A fitted model's guesses for real and hypothetical materials (not first-principles results)

We ran ML-r2SCAN on Hf on AlGaN2(10-10) and found that its interfacial energy per unit area (γ_int) is -2.17 J/m².
When Tm on GaP(001) is calculated with ML-r2SCAN, the interfacial energy per unit area (γ_int) is -3.26 J/m².
We ran ML-r2SCAN on Ti3Pt on InAlP2(110) and found that its interfacial energy per unit area (γ_int) is 0.01 J/m².
When Nb₃Ir on top of InAlP₂(001) is calculated with ML-r2SCAN, the interfacial energy per unit area (γ_int) is 0.45 J/m².
When YIr on top of CdS(000-1) is calculated with ML-r2SCAN, the interfacial energy per unit area (γ_int) is -1.14 J/m².
When Na on top of InAlP₂(110) is calculated with ML-r2SCAN, the interfacial energy per unit area (γ_int) is -0.52 J/m².
We ran ML-r2SCAN on HfSi on H-terminated diamond(001) and found that its interfacial energy per unit area (γ_int) is 2.28 J/m².
We ran ML-r2SCAN on YH₂ on top of c-BN(110) and found that its interfacial energy per unit area (γ_int) is 2.69 J/m².
When TaGe₂ on top of InP(110) is calculated with ML-r2SCAN, the interfacial energy per unit area (γ_int) is 1.14 J/m².
We ran ML-r2SCAN on TiNiGa on top of Ge(111) and found that its interfacial energy per unit area (γ_int) is 0.67 J/m².
We ran ML-r2SCAN on Sc₃Si₅ on top of BP(110) and found that its interfacial energy per unit area (γ_int) is 0.90 J/m².
We ran ML-r2SCAN on Pd₅B₂ on top of 4H-SiC(000-1) and found that its interfacial energy per unit area (γ_int) is 1.26 J/m².
We ran ML-r2SCAN on ZrW₂ on top of β-Ga₂O₃(-201) and found that its interfacial energy per unit area (γ_int) is -2.81 J/m².
We ran ML-r2SCAN on HfB₂ on top of ZnO(10-10) and found that its interfacial energy per unit area (γ_int) is -1.00 J/m².
We ran ML-r2SCAN on Y₂C on top of AlSb(001) and found that its interfacial energy per unit area (γ_int) is -0.62 J/m².
When Ti₃Pt on top of O-terminated diamond(100) is calculated with ML-r2SCAN, the interfacial energy per unit area (γ_int) is -5.40 J/m².
When YNi on top of AlAs(110) is calculated with ML-r2SCAN, the interfacial energy per unit area (γ_int) is -0.79 J/m².
When Ni₂In on top of InAs(100) is calculated with ML-r2SCAN, the interfacial energy per unit area (γ_int) is 0.40 J/m².
When Y₂In on top of Ge(111) is calculated with ML-r2SCAN, the interfacial energy per unit area (γ_int) is -1.14 J/m².
When ErSb on top of AlGaAs₂(110) is calculated with ML-r2SCAN, the interfacial energy per unit area (γ_int) is 0.45 J/m².
We ran ML-r2SCAN on NiSi on CdZnTe2(110) and found that its interfacial energy per unit area (γ_int) is 1.33 J/m².
When ZrRu on top of ZnS(110) is calculated with ML-r2SCAN, the interfacial energy per unit area (γ_int) is 0.36 J/m².
We ran ML-r2SCAN on VB on Si(111) and found that its interfacial energy per unit area (γ_int) is 1.91 J/m².
When ZrRuSi on top of 3C-SiC(110) is calculated with ML-r2SCAN, the interfacial energy per unit area (γ_int) is 2.28 J/m².
We ran ML-r2SCAN on PtBi on top of AlGaN₂(0001) and found that its interfacial energy per unit area (γ_int) is 1.49 J/m².
We ran ML-r2SCAN on Hf₂Si on top of AlAs(001) and found that its interfacial energy per unit area (γ_int) is 0.84 J/m².
We ran ML-r2SCAN on ErGa₃ on top of GaSb(110) and found that its interfacial energy per unit area (γ_int) is 0.55 J/m².
When TiRu on top of InAs(110) is calculated with ML-r2SCAN, the interfacial energy per unit area (γ_int) is 0.94 J/m².
When TiSi₂ on top of CdTe(001) is calculated with ML-r2SCAN, the interfacial energy per unit area (γ_int) is 1.01 J/m².
When Au₅Sn on top of H-terminated diamond(110) is calculated with ML-r2SCAN, the interfacial energy per unit area (γ_int) is -0.54 J/m².
We ran ML-r2SCAN on NiSi on 4H-SiC(0001) and found that its interfacial energy per unit area (γ_int) is 1.94 J/m².
When HfGe₂ on top of BAs(001) is calculated with ML-r2SCAN, the interfacial energy per unit area (γ_int) is 0.64 J/m².